Estimates, from a fitted model

# ML-estimated energy gap [eV]; ML-estimated volume per atom [Å³ per atom]; ML-estimated thermal conductivity λ [W m⁻¹ K⁻¹]; ML-estimated linear thermal expansion coefficient [10⁻⁶/K]; ML-estimated θ_D [K]
Ca2ZnO2Cl2 4.2 16.58 2.91 17.2 380
LiAlZn2O4 4.8 11.09 10.7 7.6 512
Eu4F6O 2.6 16.42 1.92 18.2 292
Lu2Se5Sn2 1.0 26.5 0.97 12.6 199
Zn0.24Cd0.76Te 1.6 32.0 2.60 6.2 172
Na2Li3Gd3S7 3.0 21.0 1.57 17.7 301
TaTl2AgO0.08S3.92 2.1 25.9 0.439 18.4 125
Li0.004Ag0.096HfSe2 1.1 24.8 2.34 11.5 188
LaCu0.6Ga0.4SeO 2.2 18.67 2.28 13.5 290
Zn0.6Ni0.4SeO4 3.8 12.25 2.89 13.3 377
CsGa0.9Fe0.1C2F8 (P21/m, No. 11) 4.5 16.27 1.10 27.2 192
Na6Si2S7 3.7 22.4 1.41 25.7 296
K2Ti2Tl2Se7 1.1 28.9 0.55 22.7 146
SeS2 (selenium disulphide) 2.2 25.9 2.19 31.3 164
SnGdCuSe3 1.2 23.8 0.75 13.5 209
Nd4Cd3Ir2SeO15 1.3 13.62 2.14 8.3 337
Na0.04Ni0.96O2 1.0 10.50 22.5 10.9 442
NaCdSb 0.50 27.0 1.12 29.5 179
PPb2BrO7 3.5 15.87 1.19 21.2 227
Nb11(CuO15)2 2.1 11.66 2.73 6.3 531
SnH5CI1.76Br1.24N2 1.8 19.49 1.07 27.4 150
Ca0.06La0.94CuTeO (P4/nmm, No. 129) 2.3 20.2 2.27 13.7 242
MgCd6As2Se8I4 2.0 29.0 0.488 16.9 161
GaLa4O9Sb 3.9 16.01 1.40 9.7 355